# Neural-network predictions for materials that may not exist

amorphous Ti-B-Mg-O (cation ratio Ti:B:Mg = 76:13:11); ML-r2SCAN+rVV10 (remark: a learned potential made the glass); Young's modulus 115 GPa
β-In0.25Ga1.75O3/β-Al1.25Ga0.75O3 on β-Al1.5Ga0.5O3(010); an ML model of a dielectric-dependent hybrid with spin–orbit coupling (remark: this method failed a lab check); electron barrier from the first layer into the second 1.72 eV
CuHgTeBr [Pmma, No. 51], H at an interstitial site; an ML model of the study of a defect (r2SCAN, against HSE06's band edges) (remark: further charges may be stable); defect's formation energy in mid-gap, under the growth that favours it 1.45 eV
SrGe$_5$ [I4$_1$/amd, No. 141], neutral Sr vacancy, Sr-rich growth conditions; ML-r²SCAN; defect formation energy 2.57 eV
Cs$_2$AuBr$_7$ [I4/mmm, No. 139], (110) face, from the bulk band edges; ML-HSE; ionization energy 6.97 eV
Ga2GeSe4 [Pnma], (101) surface; ML-RPBE; adsorption energy of H by RPBE 0.46 eV
C$_{17}$H$_{15}$ClO$_2$ [P2$_1$, No. 4]; ML-r2SCAN+rVV10; hole mass 9.7 m_e
Sr$_2$Ga$_2$Se$_5$ [Ibam, No. 72]; ML-r²SCAN (remark: without LO-TO splitting); top optical phonon 295 cm-1
BrMnO$_3$ [Pnma, No. 62], (001) face; ML-r²SCAN; surface energy 0.08 J/m2
In$_x$Ga$_{1-x}$As (x = 0.5625)/In$_{0.4375}$Al$_{0.5625}$As$_{0.875}$Sb$_{0.125}$ heterostructure, (001) orientation, at the in-plane lattice constant of InP; ML-HSE06 with spin–orbit coupling (remark: this method failed a lab check); hole barrier from the first layer into the second 0.12 eV
amorphous hafnium zinc oxide (Hf$_{0.55}$Zn$_{0.45}$O$_{1.55}$); ML-r2SCAN+rVV10 (remark: a learned potential made the glass); formation energy -2.95 eV/atom
LiBe$_2$AlS$_4$ [Pmn2$_1$, No. 31], neutral S vacancy, S-rich growth conditions; ML-r2SCAN+rVV10; defect formation energy 4.52 eV
InGa$_2$Se$_3$ [C2/m, No. 12], (20$\bar{1}$) face; an ML model of the study of adsorption in HSE06+D4 (starting from r2SCAN's structures); adsorption energy of CO by HSE06+D4 -0.07 eV
Sr$_3$HfAl$_2$Si$_3$Rh [Immm, No. 71], (031) face; ML-r²SCAN; surface energy 0.98 J/m2
single-layer HfS$_2$ on an Ir(100) electrode; ML-r2SCAN+rVV10 with HSE06 band edges (remark: this method failed a lab check); electron barrier 0.67 eV
amorphous Si57Ti43 oxide; ML-r²SCAN (remark: a learned potential made the glass); static dielectric constant 8.1
Be(0001)/PbO(001) (litharge structure) stack; ML-r2SCAN+rVV10 (remark: this method failed a lab check); work of separation 0.50 J/m²
Ca$_3$Si$_2$O$_8$ [Cmce, No. 64], neutral O vacancy, O-rich growth conditions; ML-r²SCAN; defect formation energy 0.93 eV
Mg3Ba on amorphous HfO2 with 4.5 O/nm² between them; ML-r²SCAN (remark: a learned potential made the glass); unrelaxed work of separation 2.75 J/m²
rhombohedral PtCoO$_2$(0001)/HfO$_2$(210) (Pca2$_1$); ML-r2SCAN+rVV10 (remark: this method failed a lab check); work of separation 2.75 J/m²
In$_x$Ga$_{1-x}$As (x = 0.125)/Al$_{0.75}$Ga$_{0.25}$As$_{0.625}$Sb$_{0.375}$ heterostructure, (001) orientation, at the in-plane lattice constant of AlAs$_{0.4375}$Sb$_{0.5625}$; ML-HSE06 with spin–orbit coupling (remark: this method failed a lab check); hole barrier from the first layer into the second 0.16 eV
monolayer MoSe2 on VSe2; ML-r2SCAN+rVV10; unrelaxed work of separation 0.32 J/m²
Pt(001)/ZrC(110) (rock salt structure) stack; ML-r2SCAN+rVV10 (remark: this method failed a lab check); work of separation 4.91 J/m²
RuAl(110)/SnO$_2$(100) (rutile structure) stack; ML-r2SCAN+rVV10 with HSE06 band edges; electron barrier -0.36 eV